ML-r²SCAN gives Nb4ZnC2Pb in P-6m2 an estimated bandgap energy of 0.0 eV.